Task: estimate the ML-r²SCAN result for Sn3O3N2 [Cmcm].
Answer: average longitudinal optical (LO) phonon energy 71 meV

Q: What does ML-HSE06+SOC give for the interface of Si$_{0.90625}$Ge$_{0.09375}$ with Si$_{0.5}$Ge$_{0.5}$, strained to Si$_{0.75}$Ge$_{0.25}$ (001)?
A: The estimated band gap E$_g$ of Si$_{0.90625}$Ge$_{0.09375}$ is 1.0 eV.

Q: What does ML-r²SCAN give for Pd$_2$Cr$_5$Ta$_5$ [Cmmm]?
A: The spectral width of the hyperbolic regime is 0.00 eV.

Q: What does ML-r²SCAN give for Ta8Ti4Zn3Mo6Pd2 [R3]?
A: The E$_{coh}$ is 5.8 eV per atom.